Machine-learning estimates, not calculations

{"formula": "theta-Al2O3", "case": "O-site Cl paired with Al-site Sr (Cl_O–Sr_Al)", "xc": "ML-HSE06 hybrid DFT", "remark": "shallow levels aren't counted", "transition level above valence band (+2/+1) [eV]": 0.37}